crystal  space group  system  method  remark  result
Mn3V5Cr5Ge7 (manganese vanadium chromium germanide)  F-43m, No. 216  -  ML-r2SCAN  -  resistivity at 300 K 113 μΩ cm
BiSiS3  P-31m, No. 162  (10-12) slab  an ML model of the study of adsorption in HSE06 (starting from r²SCAN's structures)  -  adsorption energy of H by HSE06 0.7 eV
HgZnBr4 (mercury zinc bromide)  I4_1cd, No. 110  (100) slab  ML-r2SCAN  -  ionization potential 7.0 eV
a-(SrO)0.492(SiO2)0.391(Al2O3)0.117  -  -  ML-HSE06  a learned potential made the glass  estimated gap with tail states 5.2 eV
amorphous W70Nb30  -  -  ML-r2SCAN  a learned potential made the glass  density 15.2 g/cm³
junction between β-Ga1.75In0.25O3 and β-Al0.25In0.25Ga1.5O3, pseudomorphic on β-AlIn0.25Ga0.75O3(−201)  -  -  an ML model of a dielectric-dependent hybrid + SOC  this method failed a lab check  electron barrier from the first layer into the second 0.2 eV
TiSnO4  I41md  N on O's site  ML-r²SCAN with HSE06 band edges  further charges may be stable  transition level above valence band (+1/0) 0.5 eV
Ga6Sb5Se6  P2, No. 3  -  ML-HSE06  -  formation energy -0.4 eV/atom
MgBeInCuSe4  P1  (01-2) surface  ML-r2SCAN  -  ionization potential 5.4 eV
3C-Ag(100) on hexagonal MoSe2(0001)  -  -  ML-r²SCAN+rVV10 with HSE06 band edges  this method failed a lab check  electron barrier 0.4 eV
Zr3Si/ZrO2  -  -  ML-r2SCAN  a learned potential made the glass  unrelaxed work of separation 3.8 J/m²
KP7  Pbcm  (010) surface, from the bulk band edges  ML-HSE06  -  ionization potential 4.7 eV
Fe58Al21Ti15B6 metallic glass  -  -  ML-r2SCAN  a learned potential made the glass  formation energy -0.1 eV/atom
Y-Zn-In compound Y3Zn2In2  C2/m, No. 12  -  ML-r2SCAN  -  bulk modulus 64 GPa
amorphous Zn72Sn19Mg9 oxide  -  -  ML-r2SCAN  a learned potential made the glass  static dielectric constant 13
ScNbCN  R3m, No. 160  (0001) slab  ML-r2SCAN  -  surface energy 3.2 J/m2